Estimates, from a fitted model

"P63/mmc Hf9BRe4","ML-estimated volume per atom","18.4 Å³"